Neural-network predictions for known or invented materials (not first-principles results)

With ML-HSE06+SOC, we obtain for the GaP/MgS heterojunction, (001) orientation, at the in-plane lattice constant of GaP0.9375Sb0.0625 (remark: this method failed a lab check) a hole barrier from the first layer into the second of 2.04 eV.

With ML-HSE06+SOC, we obtain for the Ga0.4375Al0.5625As/GaP0.25As0.75 heterojunction, (001) orientation, at the in-plane lattice constant of AlAs0.125P0.875 (remark: this method failed a lab check) a hole barrier from the first layer into the second of -0.18 eV.

Calculations on the Al0.4375Ga0.5625As0.4375P0.5625/Ga0.875In0.125As heterojunction, (001) orientation, at the in-plane lattice constant of InP with ML-HSE06+SOC (remark: this method failed a lab check) yield a hole barrier from the first layer into the second of -0.31 eV.

Calculations on the ZnTe0.125S0.875/CdSe heterojunction, (001) orientation, at the in-plane lattice constant of GaAs with ML-HSE06+SOC (remark: this method failed a lab check) yield a hole barrier from the first layer into the second of -0.20 eV.

With ML-HSE06+SOC, we obtain for AlAs0.6875P0.3125/Al0.6875Ga0.3125As0.6875P0.3125 on AlAs0.875P0.125(001) (remark: this method failed a lab check) a hole barrier from the first layer into the second of -0.19 eV.

Calculations on the In0.75Al0.25As0.8125P0.1875/In0.4375Al0.375Ga0.1875P heterojunction, (001) orientation, at the in-plane lattice constant of GaAs with ML-HSE06+SOC (remark: this method failed a lab check) yield a hole barrier from the first layer into the second of 0.71 eV.

Calculations on the In0.0625Al0.6875Ga0.25Sb/Mg0.8125Cd0.1875Se heterojunction, (001) orientation, at the in-plane lattice constant of GaSb with ML-HSE06+SOC (remark: this method failed a lab check) yield a hole barrier from the first layer into the second of 1.97 eV.

With ML-HSE06+SOC, we obtain for the Ge/In0.5Al0.3125Ga0.1875P heterojunction, (001) orientation, at the in-plane lattice constant of Si0.84Ge0.16 (remark: this method failed a lab check) a hole barrier from the first layer into the second of 1.20 eV.

With ML-HSE06+SOC, we obtain for the Ge/Ga0.0625In0.9375P heterojunction, (001) orientation, at the in-plane lattice constant of GaAs (remark: this method failed a lab check) a hole barrier from the first layer into the second of 0.82 eV.

With ML-HSE06+SOC, we obtain for the In0.8125Ga0.1875As0.375P0.625/AlSb0.8125As0.1875 heterojunction, (001) orientation, at the in-plane lattice constant of InAs0.9375Sb0.0625 (remark: this method failed a lab check) a hole barrier from the first layer into the second of -0.16 eV.

Calculations on the CdSe/Al0.8125In0.1875Sb heterojunction, (001) orientation, at the in-plane lattice constant of InAs with ML-HSE06+SOC (remark: this method failed a lab check) yield a hole barrier from the first layer into the second of -1.29 eV.

With ML-HSE06+SOC, we obtain for GaAs0.9375P0.0625/AlAs on AlP0.625Sb0.375(001) (remark: this method failed a lab check) a hole barrier from the first layer into the second of 0.59 eV.

With ML-HSE06+SOC, we obtain for the Ga0.4375In0.5625As/Ga0.375In0.625As heterojunction, (110) orientation, at the in-plane lattice constant of MgS0.5Te0.5 (remark: this method failed a lab check) a hole barrier from the first layer into the second of 0.02 eV.

Calculations on the Ga0.875In0.125As/Ga0.75In0.25As heterojunction, (110) orientation, at the in-plane lattice constant of GaAs with ML-HSE06+SOC (remark: this method failed a lab check) yield a hole barrier from the first layer into the second of -0.06 eV.

With ML-HSE06+SOC, we obtain for the AlAs/Hg0.125Zn0.6875Cd0.0625Mg0.125S0.9375Se0.0625 heterojunction, (001) orientation, at the in-plane lattice constant of GaAs (remark: this method failed a lab check) a hole barrier from the first layer into the second of 0.91 eV.

Calculations on the GaP/In0.0625Al0.4375Ga0.5As heterojunction, (001) orientation, at the in-plane lattice constant of GaAs with ML-HSE06+SOC (remark: this method failed a lab check) yield a hole barrier from the first layer into the second of -0.06 eV.

Calculations on In0.1875Ga0.8125As0.9375P0.0625/In0.75Al0.25P on GaAs(001) with ML-HSE06+SOC (remark: this method failed a lab check) yield a hole barrier from the first layer into the second of 0.56 eV.

Calculations on the GaP0.4375As0.5625/Hg0.0625Zn0.9375S0.6875Te0.3125 heterojunction, (001) orientation, at the in-plane lattice constant of Si0.75Ge0.25 with ML-HSE06+SOC (remark: this method failed a lab check) yield a hole barrier from the first layer into the second of 0.25 eV.

Calculations on the Zn0.5Cd0.5S0.375Se0.625/GaSb0.125As0.875 heterojunction, (001) orientation, at the in-plane lattice constant of AlAs0.25Sb0.75 with ML-HSE06+SOC (remark: this method failed a lab check) yield a hole barrier from the first layer into the second of -1.18 eV.

Calculations on GaAs0.4375Sb0.5625/AlAs0.3125Sb0.6875 on InP(110) with ML-HSE06+SOC (remark: this method failed a lab check) yield a hole barrier from the first layer into the second of 0.27 eV.

Calculations on In0.25Ga0.75As0.0625P0.9375/Al0.625Ga0.375As0.25Sb0.75 on InP(001) with ML-HSE06+SOC (remark: this method failed a lab check) yield a hole barrier from the first layer into the second of -0.52 eV.

With ML-HSE06+SOC, we obtain for the GaSb0.625As0.375/Ga0.9375Al0.0625Sb heterojunction, (001) orientation, at the in-plane lattice constant of GaSb (remark: this method failed a lab check) a hole barrier from the first layer into the second of -0.02 eV.

With ML-HSE06+SOC, we obtain for InAs/Al0.4375Ga0.5625As on In0.625Al0.375As(001) (remark: this method failed a lab check) a hole barrier from the first layer into the second of 0.15 eV.

With ML-HSE06+SOC, we obtain for the Ga0.1875In0.8125P/InP0.1875As0.8125 heterojunction, (001) orientation, at the in-plane lattice constant of InP (remark: this method failed a lab check) a hole barrier from the first layer into the second of -0.43 eV.

Calculations on the Ga0.6875Al0.3125N/ZnTe heterojunction, (0001) orientation, at the in-plane lattice constant of GaN with ML-HSE06+SOC (remark: this method failed a lab check) yield a hole barrier from the first layer into the second of -1.45 eV.

Calculations on Hg0.4375Mg0.5625Se/In0.8125Al0.1875As0.75Sb0.25 on InP(110) with ML-HSE06+SOC (remark: this method failed a lab check) yield a hole barrier from the first layer into the second of -1.23 eV.

Calculations on the Ga0.625In0.375N/Ga0.8125In0.1875N heterojunction, (0001) orientation, at the in-plane lattice constant of AlN with ML-HSE06+SOC (remark: this method failed a lab check) yield a hole barrier from the first layer into the second of 0.20 eV.

With ML-HSE06+SOC, we obtain for the AlSb0.3125As0.6875/Ga0.0625In0.9375P heterojunction, (001) orientation, at the in-plane lattice constant of GaAs (remark: this method failed a lab check) a hole barrier from the first layer into the second of 0.40 eV.

With ML-HSE06+SOC, we obtain for the ZnSe0.4375S0.5625/ZnS heterojunction, (110) orientation, at the in-plane lattice constant of Ge (remark: this method failed a lab check) a hole barrier from the first layer into the second of 0.24 eV.

Calculations on CdS/Hg0.3125Zn0.6875S0.5Se0.5 on GaP(001) with ML-HSE06+SOC (remark: this method failed a lab check) yield a hole barrier from the first layer into the second of -0.55 eV.

With ML-HSE06+SOC, we obtain for the Hg0.25Mg0.75S0.5625Te0.4375/ZnTe heterojunction, (001) orientation, at the in-plane lattice constant of InP (remark: this method failed a lab check) a hole barrier from the first layer into the second of -0.77 eV.

With ML-HSE06+SOC, we obtain for AlAs0.875Sb0.125/AlP on Zn0.75Cd0.25Se(001) (remark: this method failed a lab check) a hole barrier from the first layer into the second of 0.50 eV.